At the ML-r2SCAN+rVV10 level, InGa4Sb5 (Imm2) (at 300 K) shows a heat capacity weighted anharmonic linewidth percent of frequency of 0.61.

At the ML-r2SCAN level, orthorhombic GdZnAl3O7 (Cmme) (at a temperature of 300 K) shows a heat capacity weighted anharmonic linewidth percent of frequency of 2.62.

At the ML-r2SCAN level, hexagonal aluminum fluoride (P63/m) (at a temperature of 300 K) shows a heat capacity weighted anharmonic linewidth percent of frequency of 1.21.

According to ML-r2SCAN, monoclinic MgAu2(SO4)4 (C2/m) (at a temperature of 300 K) has a heat capacity weighted anharmonic linewidth percent of frequency of 2.36.

According to ML-r2SCAN+U, monoclinic NaLaCoWO6 (P21) (at a temperature of 300 K) has a heat capacity weighted anharmonic linewidth percent of frequency of 3.11.

At the ML-r2SCAN level, monoclinic AgV4O10 (Cm) (at a temperature of 300 K) shows a heat capacity weighted anharmonic linewidth percent of frequency of 5.06.

At the ML-r2SCAN+U level, trigonal AgMgScF6 (P-31c) (at a temperature of 300 K) shows a heat capacity weighted anharmonic linewidth percent of frequency of 4.72.

At the ML-r2SCAN level, trigonal K2Ba3CaAg2P4 (P-3m1) (at a temperature of 300 K) shows a heat capacity weighted anharmonic linewidth percent of frequency of 3.79.

According to ML-r2SCAN+U, monoclinic CrCo4Ni2WF23 (C2/c) (at a temperature of 300 K) has a heat capacity weighted anharmonic linewidth percent of frequency of 3.73.

According to ML-r2SCAN+U, monoclinic AgPF5 (C2/c) (at a temperature of 300 K) has a heat capacity weighted anharmonic linewidth percent of frequency of 7.77.

According to ML-r2SCAN, Mg3TeO6 (R-3) (at 300 K) has a heat capacity weighted anharmonic linewidth percent of frequency of 1.64.

According to ML-r2SCAN+U, Ga3FeAs4O12 (Im-3) (at 300 K) has a heat capacity weighted anharmonic linewidth percent of frequency of 2.47.